Crystal & Space group & Case & Theory & Remark & Result \\
\hline
MoTi₅Rh₆ & No. 10 & - & ML-r²SCAN & - & plasma frequency 3.29 eV \\
GeF₂(011) (P2₁2₁2₁) grown on TiC(100) (Fm-3m) & - & - & ML-r²SCAN+rVV10 & this method failed a lab check & work of separation W_sep 0.88 J/m² \\
Nd₂SiO₅ & No. 14 & (100) face & an ML model of the study of adsorption in HSE06+D4 (starting from r²SCAN's structures) & - & energy of adsorption of OH from the D4-corrected HSE06 hybrid functional 1.84 eV \\
Ba2LaAlS5 & Cmc21 & - & ML-r²SCAN+rVV10 & without LO-TO splitting & maximum zone-center phonon frequency (no LO-TO splitting) 485 cm-1 \\
TaC(100)/1L-MoSi₂N₄ contact & - & - & ML-r²SCAN+rVV10 with HSE06 band edges & this method failed a lab check & Φ_Bn 0.01 eV \\
AgCaTiNbO₆ & No. 146 & - & ML-HSE06 & without LO-TO splitting & maximum zone-center phonon frequency (no LO-TO splitting) 880 cm-1 \\
Cu₃NiO₆ & No. 146 & (01-15) face & ML-r²SCAN & - & electron work function 6.37 eV \\
Er5Au2Sb & I4/mcm & - & ML-r²SCAN & - & shear modulus μ 28.5 GPa \\